{"compound": "Ti4As3", "space_group": "C2/m", "system": "As and Ti on each other's sites, charge: 0", "method": "ML-DFT-r2SCAN", "defect formation energy E_form of a closely spaced antisite pair [eV]": 4.92}
{"compound": "Ni2Sb2O7", "space_group": "#14", "system": "paired Ni-on-Sb and Sb-on-Ni antisites, charge: 0", "method": "ML-r2SCAN+U", "defect formation energy E_form of a closely spaced antisite pair [eV]": 2.28}